Q: What does ML-r²SCAN+rVV10 give for a Rb2HgO2 (001) (I4/mmm)/ZnS (100) (F-43m) junction?
A: The interface dipole is -3.28 eV.